Q: What does ML-r2SCAN give for CsCuGaF$_{6}$ (space group Pc) (remark: without LO-TO splitting)?
A: The ω$_{max}$(Γ) is 583 cm^-1.

Task: estimate the ML-r2SCAN result for the (130) surface of RbLi3Y2O5 (space group Cmcm).
Answer: surface formation energy 0.81 J/m2

Q: What does ML-r²SCAN+rVV10 with HSE06 band edges give for the TiTe$_{2}$(0001) [P$\bar{3}$m1]/HfO$_{2}$(001) [P4$_{2}$/nmc] interface (remark: this method failed a lab check)?
A: The n-type Schottky barrier is 2.50 eV.

Task: estimate the ML-r²SCAN+rVV10 result for glassy Al–B–O–N (38.9 at.% Al, 5.3 at.% B, 34.6 at.% O and 21.2 at.% N) (remark: a learned potential made the glass).
Answer: energy of formation from the elements -2.38 eV per atom